ML-HSE06 predicts that the (001) surface of dolerophanite (Cu$_2$O(SO$_4$)) (from the bulk band edges) has an IP of 9.08 eV.

ML-r²SCAN gives Ca$_2$SmOsO$_6$ (P2$_1$/c) (remark: without LO-TO splitting) a highest optical phonon frequency at Γ of 753 1/cm.

ML-r²SCAN+rVV10 gives the 1L tin monosulfide/titanium nitride (100) interface an unrelaxed separation energy per unit area of 0.74 J/m².

ML-r²SCAN with hybrid band edges gives indium phosphide with an a-SiZrO$_4$ overlayer (remark: a learned potential made the glass; this method failed a lab check) an electron tunneling barrier of 3.07 eV.

ML-r²SCAN gives the scandium phosphide/α-Ga$_2$O$_3$(0001) interface an areal energy density of the interface of -2.58 J/m².

ML-r²SCAN+U predicts that BiWSbNa$_6$ (P4$_2$nm) has a bulk modulus B of 21.9 GPa.

ML-r²SCAN with HSE06's shift gives amorphous Ge17As20Te63 (remark: a learned potential made the glass; this method failed a lab check) a predicted Tauc gap of 0.66 eV.

ML-GW (G₀W₀@r²SCAN) predicts that Fe$_3$As$_4$Te$_2$ (P2$_1$/c) has a predicted bandgap of 0.65 eV.

ML-r²SCAN+rVV10 gives bilayer Ni2PTe2 (remark: this method failed a lab check) an energy per unit area required to separate the layers of 0.361 J/m².

ML-r²SCAN+rVV10 predicts that the 1L MoSSe (Se side down)/graphite interface has an unrelaxed separation energy per unit area of 0.33 J/m².

ML-r²SCAN gives the (110) surface of BaZnS2 (Cmcm) an IP of 4.44 eV.

ML-r²SCAN+rVV10 predicts that amorphous C47Si27B15N11 at 2.850 g/cm³ (remark: a learned potential made the glass) has a per-atom formation energy of 0.08 eV per atom.

ML-r²SCAN predicts that amorphous W$_{77}$Zr$_{10}$Si$_8$Co$_5$ (remark: a learned potential made the glass) has a ρ of 15.76 g/cm3.

an ML model of a dielectric-dependent hybrid+SOC gives the BiYO$_3$/barium zirconate heterojunction on SrHfO$_3$(001) (remark: this method failed a lab check) a conduction band discontinuity ΔE$_c$ (positive if higher in BaZrO$_3$) of 0.38 eV.

ML-r²SCAN+rVV10 predicts that amorphous Se$_{56}$Ge$_{27}$In$_{17}$ (remark: a learned potential made the glass) has a per-atom formation energy of -0.32 eV per atom.

ML-r²SCAN+rVV10 predicts that Pm-3m FeCo(110) on Cm B4C(010) (remark: this method failed a lab check) has a work per unit area to separate the interface into two free surfaces of 3.93 J/m².

ML-HSE06 gives Sr$_3$YRhO$_6$ (R-3c) an optical dielectric constant of 4.10.

ML-r²SCAN gives Nb$_2$Te$_2$O$_{11}$ (P2$_1$/c) a shear modulus of 89 GPa.

ML-RPBE predicts that the (001) surface of Ti$_{11}$Te$_{12}$ (P-1) has an O adsorption energy (RPBE) of -2.09 eV.

an ML model of a learned potential predicts that amorphous Ga11Se41Te48 has a ρ of 5.12 g/cm3.

ML-r²SCAN+rVV10 predicts that C$_5$H$_6$Br$_2$N$_2$ (Cmce) has an average electron effective mass of 4.0 m_e.

ML-r²SCAN gives Ni$_2$CuMgAl$_2$ (P-3m1) a shear modulus of 64 GPa.

ML-r²SCAN predicts that SnP$_2$ (Pbam) has a high-frequency dielectric constant ε$_∞$ (r2SCAN) of 10.7.

ML-r²SCAN+rVV10 predicts that AuSn(0001) on Ga$_4$GeO$_8$(001) (remark: this method failed a lab check) has a work per unit area to separate the interface into two free surfaces of 0.94 J/m².

ML-r²SCAN and r²SCAN+rVV10 gives K$_3$BS$_3$ (P2$_1$/c) a static ε$_r$ of 6.9.

ML-r²SCAN with HSE06 band edges gives the TiRe/AlGaN$_2$(0001) interface (remark: this method failed a lab check) a Schottky barrier Φ$_n$ of 0.82 eV.

ML-r²SCAN+rVV10 with HSE06 band edges gives NaTmS$_2$(10-14) deposited on rhombohedral lanthanum aluminate (01-12) (remark: 4f levels left out) a valence band discontinuity ΔE$_v$ (positive if higher in NaTmS$_2$) of 1.03 eV.

ML-r²SCAN gives SrCaSnSiO$_4$I$_2$ (P-1) an average electron effective mass of 1.18 m_e.

ML-r²SCAN predicts that amorphous SiO2/HfO2 with an oxide layer of 75% Sn and 25% Ti (remark: a learned potential made the glass; this method failed a lab check; the HfO2 is largely crystalline) has a shift in threshold voltage of -0.071 V.

ML-r²SCAN predicts that Mg$_2$Co$_2$Cl (P6$_3$/mmc) has a bulk modulus B of 54 GPa.

ML-r²SCAN with HSE06 band edges predicts that the CaAu$_5$/cadmium selenide (000-1) interface (remark: this method failed a lab check) has a Schottky barrier Φ$_n$ of -0.16 eV.

ML-r²SCAN gives W2Ni4In3C3 (C2/c) a plasma frequency of 3.20 eV.